Surrogate-model predictions

1. P4/mbm Hf3Ge2(100) on P3221 SiO2(10-10): ML-predicted r²SCAN+rVV10 (remark: this method failed a lab check: work of separation) work of separation per unit area 3.02 J m⁻²
2. I41md NbP (001) grown on Pnma TlF3 (010): ML-predicted r²SCAN+rVV10 (remark: this method failed a lab check: work of separation) work of separation per unit area 6.38 J m⁻²
3. P-6m2 NbN (10-10) grown on P42/mnm MnF2 (110): ML-predicted r²SCAN+rVV10 (remark: this method failed a lab check: work of separation) work of separation per unit area 1.04 J m⁻²
4. P213 PdGa (110) grown on Pbcn Mo2C (010): ML-predicted r²SCAN+rVV10 work of separation per unit area 3.4 J m⁻²
5. Pnnm Pd2B (101) grown on R-3c Fe2O3 (01-12): ML-predicted r²SCAN+rVV10 (remark: this method failed a lab check: work of separation) work of separation per unit area 1.57 J m⁻²
6. I4/mmm SrGa4 (101) grown on P21/c As2S3 (010): ML-predicted r²SCAN+rVV10 (remark: this method failed a lab check: work of separation) work of separation per unit area 1.03 J m⁻²
7. P63/mmc InGaO3 (0001) grown on P63/mmc WS2 (0001): ML-predicted r²SCAN+rVV10 work of separation per unit area 0.24 J m⁻²
8. Fm-3m LaSb(100) on P21/c Ag2SiS3(001): ML-predicted r²SCAN+rVV10 (remark: this method failed a lab check: work of separation) work of separation per unit area 1.09 J m⁻²
9. P-6m2 NbN(10-10) on Fd-3m ZnGa2O4(110): ML-predicted r²SCAN+rVV10 (remark: this method failed a lab check: work of separation) work of separation per unit area 1.16 J m⁻²
10. F-43m CdS(111)B on P-3m1 Nd2O2Se(0001): ML-predicted r²SCAN+rVV10 work of separation per unit area 0.82 J m⁻²
11. P43212 Cu2S (101) grown on P4/nmm AgLaOS (001): ML-predicted r²SCAN+rVV10 work of separation per unit area 1.23 J m⁻²
12. R3m Sb2TeSe2(0001) on 4H SiC(0001)B: ML-predicted r²SCAN+rVV10 work of separation per unit area 0.67 J m⁻²
13. F-43m ZnTe (100) grown on R-3m TlBiS2 (10-14): ML-predicted r²SCAN+rVV10 work of separation per unit area 0.64 J m⁻²
14. P-4m2 InGaAs2 (001) [zincblende (100)] grown on C2/m Al2O3 (100): ML-predicted r²SCAN+rVV10 work of separation per unit area 0.48 J m⁻²
15. Im-3m Mo (100) grown on P6/mmm TaB2 (10-12): ML-predicted r²SCAN+rVV10 work of separation per unit area 5.84 J m⁻²
16. Fd-3m Bi2Ir2O7 (100) grown on R-3m BaTiF6 (01-12): ML-predicted r²SCAN+rVV10 (remark: this method failed a lab check: work of separation) work of separation per unit area 0.51 J m⁻²
17. P6/mmm LaZn5 (11-21) grown on P212121 Ag2SiO3 (010): ML-predicted r²SCAN+rVV10 (remark: this method failed a lab check: work of separation) work of separation per unit area 2.59 J m⁻²
18. F-43m ScNiSb(110) on R-3m CsICl2(01-12): ML-predicted r²SCAN+rVV10 work of separation per unit area 1.95 J m⁻²
19. Fm-3m Al (111) grown on Ibam Ba2ZnBi2 (010): ML-predicted r²SCAN+rVV10 (remark: this method failed a lab check: work of separation) work of separation per unit area 0.84 J m⁻²
20. Pnma SrTa2O6(100) on R-3 CaPtF6(01-12): ML-predicted r²SCAN+rVV10 work of separation per unit area 1.04 J m⁻²
21. P-3c1 Mg4Ta2O9 (0001) grown on I-42d SiO2 (101): ML-predicted r²SCAN+rVV10 work of separation per unit area 1.49 J m⁻²
22. Pm-3m YAg (111) grown on C2/m In2Ge2O7 (110): ML-predicted r²SCAN+rVV10 (remark: this method failed a lab check: work of separation) work of separation per unit area 2.66 J m⁻²
23. I4/mmm Y2BiO2(101) on P4mm BaTiO3(210): ML-predicted r²SCAN+rVV10 (remark: this method failed a lab check: work of separation) work of separation per unit area 1.7 J m⁻²
24. Fm-3m SrS (100) grown on Fm-3m NaCl (100): ML-predicted r²SCAN+rVV10 work of separation per unit area 0.31 J m⁻²